At the ML-r2SCAN+rVV10 level, amorphous GeO2–Ga2O3–In2O3 (60.1 mol% GeO2, 26.6 mol% Ga2O3, 13.3 mol% In2O3) (remark: a learned potential made the glass) shows a formation energy E_f of -1.83 eV per atom. At the ML-r2SCAN+rVV10 level, amorphous Mn90Zn10 (mass density 2.062 g cm⁻³) (remark: a learned potential made the glass) shows a formation energy E_f of 0.26 eV per atom.